Rough figures, taken from calculations and perturbed at random.

At the approximate r²SCAN level, the E_rel (lowest found at r = 4.08 Å, q = -1, zero at the nearest pair) for N_O–Si_Ge in quartz-type GeO2 is -0.28 eV.
For C on O's site next to Ge on In's site in bixbyite In2O3 (Ia-3), we find the approximate HSE association energy (neutral defects, positive if bound) to be 0.41 eV.
Evaluating the unrelaxed work of adhesion for crystalline W3Rh on amorphous HfO2 with 2 O/nm² between them (remark: a learned potential made the glass) with approximate r²SCAN gives about 2.4 J m⁻².
Our approximate r²SCAN estimate of the energy change on moving the impurity from bulk silicon to the interface for Br as an interstitial at the interface of Ge on Si(111) (1.95×10¹⁴ per cm²) (remark: another sort of site lies lower) is -0.41 eV.
[approximate HSE] The association energy (neutral defects, positive if bound) for Li_Mg–Ti_Mg in MgO (#225) is 5.3 eV.
Result for Ti_In–Zn_In in bixbyite In2O3, approximate HSE level, association energy (neutral defects, positive if bound): about 2.51 eV.
Method: approximate dielectric-dependent hybrid + spin-orbit coupling; property: conduction-band offset (β-Al1.25Ga0.75O3 minus β-Al0.75Ga1.25O3); structure: the interface of β-Ga1.25Al0.75O3 with β-Ga0.75Al1.25O3 (substrate: β-AlGaO3(001)); value: 0.31 eV.
